The numbers that follow are not calculations or measurements: all are machine-learned estimates of what the specified method would give. Some random noise has been added.

For a complex of one vacancy and one Sn and three Mg on adjoining lattice sites in α-Ge, the estimated HSE total complex binding energy (summed formation energies of the neutral constituents minus that of the neutral cluster) is about 4.5 eV.
Estimated HSE puts the pairing energy (neutral pair from neutral constituents, positive = bound) for Cu on Ge's site next to interstitial Zn in diamond-cubic Ge (Fd-3m) at about 2.69 eV.
The estimated r²SCAN data give the interface segregation energy (lowest-energy interface site minus semiconductor bulk site) for a substitutional P atom located at the Si (110)/W boundary (remark: an idealized interface) as -1.0 eV.
The estimated r²SCAN solute segregation energy (energy with the dopant at its preferred interface site less that with it in the semiconductor) for Cr (bcc) on Si (111) with interstitial Zr at the interface (remark: an idealized interface) is -3.0 eV.
For the work of adhesion (energy per area to part the interface into relaxed surfaces, leaving the impurity where the energy is lower) of the Cd (0001)-on-V-terminated cubic perovskite-type SrVO$_{3}$ (001) interface carrying B at a coverage of 0.89 ML (remark: not checked against measurements), estimated r²SCAN yields 1.1 J/m².
For a system consisting of a Zr–Pt defect pair (Zr_i–Pt_i) in zincblende Si0.5Ge0.5 (F-43m, compositionally ordered alloy), the estimated HSE binding energy (positive if they attract) (between neutral defects) is 1.2 eV.
When the Cr (110)/X2 oxyorthosilicate-type Y$_{2}$SiO$_{5}$ (001) stack with a sheet density of 1.1e15 Mg atoms per cm² between the layers (remark: not checked against measurements) is treated with estimated r²SCAN, the relaxed film-substrate work of separation is 1.0 J/m².
Within the estimated r²SCAN approximation, the interfacial work of separation (both surfaces relaxed, impurity retained by the one that binds it more strongly) for the Sn (100)/HfO$_{2}$ (001) (baddeleyite type) junction incorporating H at 1 monolayer coverage (remark: not checked against measurements) takes the value 0.1 J/m².
What does estimated r²SCAN give for the bulk-to-interface transfer energy (dopant energy at the best interface site minus that in the semiconductor) of interstitial vanadium at the plane of contact between LaIr$_{5}$ (relaxed from COD 1523280) and Si (111) (remark: an idealized interface)? -2.4 eV.
[estimated r²SCAN] The work of separation after relaxation for the Ru (0001)/matlockite-type BiOCl (001) junction incorporating Cr at a dose of 6.6e14 cm^-2 (remark: not checked against measurements) is 0.66 J/m².
